Approximate values: calculated results with some random noise added.

The value we adopt for the approximate HSE06 + spin-orbit coupling valence band discontinuity ΔEv (positive if higher in the first layer) of the junction between InP and In0.1875Al0.75Ga0.0625As grown on InP(001) is about -0.14 eV.
Property: valence band discontinuity ΔEv (positive if higher in the first layer); system: In0.75Al0.25P/InP on InP(001); approximate HSE06 + spin-orbit coupling value: -0.11 eV.
For the junction between GaAs and Ga0.3125Al0.6875P grown on GaAs(001), approximate HSE06 + spin-orbit coupling gives the valence band discontinuity ΔEv (positive if higher in the first layer) as 0.6 eV.
We consider GaAs0.625Sb0.375/Al0.25Ga0.75As0.5Sb0.5 on InP(001), for which the approximate HSE06 + spin-orbit coupling valence band discontinuity ΔEv (positive if higher in the first layer) is about 0.1 eV.
If approximate HSE06 + spin-orbit coupling is used for In0.3125Al0.6875Sb/In0.625Ga0.375As on GaSb(001), the resulting valence band discontinuity ΔEv (positive if higher in the first layer) is about 0.34 eV.
The table lists the approximate HSE06 + spin-orbit coupling valence band discontinuity ΔEv (positive if higher in the first layer) for the junction between Ga0.6875Al0.3125N and GaN grown on Al0.4375Ga0.5625N(0001) (remark: this method failed a lab check: barrier for holes) as about -0.22 eV.
Note that the approximate HSE06 + spin-orbit coupling valence band discontinuity ΔEv (positive if higher in the first layer) for the junction between Hg0.5625Cd0.4375S0.625Se0.375 and Hg0.125Zn0.875Se0.3125Te0.6875 grown on InP(001) is about -0.53 eV.
Note on the junction between GaSb and AlSb0.875As0.125 grown on GaSb(110): valence band discontinuity ΔEv (positive if higher in the first layer) with approximate HSE06 + spin-orbit coupling is 0.54 eV.
Our approximate HSE06 + spin-orbit coupling estimate of the valence band discontinuity ΔEv (positive if higher in the first layer) for the junction between Ga0.1875Al0.8125Sb and AlSb0.6875As0.3125 grown on InAs(001) is 0.0 eV.
